Machine-learning estimates, not calculations

4H-SiC, nearest-neighbour configuration of F occupying one C site and a single N atom replacing Si; ML-estimated HSE06; binding energy of the +1 complex: 2.67 eV